Surrogate-model predictions

fcc Al(111)/orthorhombic Ir3Si4(100) junction by ML-estimated r2SCAN+rVV10 => work of separation 2.52 J/m²
fcc Cu(110)/rhombohedral Pt3Te4(0001) junction by ML-estimated r2SCAN+rVV10 => work of separation 1.54 J/m²
fcc Al(100)/InSe(0001) (P63/mmc) junction by ML-estimated r2SCAN+rVV10 (remark: this method failed a lab check: work of separation) => work of separation 0.27 J/m²
rhombohedral Pt2Te3(0001)/tetragonal Nb4O5(101) junction by ML-estimated r2SCAN+rVV10 => work of separation 1.15 J/m²
orthorhombic Ir2Si(100)/AlB2-type ThNi2(10-10) junction by ML-estimated r2SCAN+rVV10 => work of separation 5.37 J/m²
Ni(111) on ZrO2(110) (polar orthorhombic hafnia structure) by ML-estimated r2SCAN+rVV10 (remark: this method failed a lab check: a work of adhesion's change between two substrates) => work of separation 1.78 J/m²
L12 VIr3(110)/hexagonal Mg(0001) junction by ML-estimated r2SCAN+rVV10 => work of separation 3.7 J/m²
Sc-terminated aluminium diboride-type ScB2(11−21)–Na(110) interface by ML-estimated r2SCAN+rVV10 (remark: this method has passed no lab check, and failed one on pairs that react) => work of separation 0.78 J/m²
tetragonal MoSi2(110)/rhombohedral As(0001) junction by ML-estimated r2SCAN+rVV10 => work of separation 1.24 J/m²
Li(110) on MgGa2O4(001) (spinel structure) by ML-estimated r2SCAN+rVV10 (remark: this method failed a lab check: a work of adhesion's change between two substrates) => work of separation 1.49 J/m²
cubic Cu3Au(110)/C15 NdMg2(111) junction by ML-estimated r2SCAN+rVV10 => work of separation 2.7 J/m²
Be(0001) on Nb2O5(110) (B-type pentoxide structure) by ML-estimated r2SCAN+rVV10 (remark: this method failed a lab check: a work of adhesion's change between two substrates) => work of separation 1.1 J/m²
hexagonal Mn5Ge3(10-10)/hexagonal Ti3Se4(10-10) junction by ML-estimated r2SCAN+rVV10 => work of separation 1.43 J/m²
fcc Cu(110)/tetragonal AgTcO4(112) junction by ML-estimated r2SCAN+rVV10 (remark: this method failed a lab check: work of separation) => work of separation 1.48 J/m²
zircon-type HfSiO4(110)/tetragonal CaO2(001) junction by ML-estimated r2SCAN+rVV10 => work of separation 0.57 J/m²
chalcopyrite CuBS2(103)/monoclinic Nb2O5(100) junction by ML-estimated r2SCAN+rVV10 => work of separation 0.63 J/m²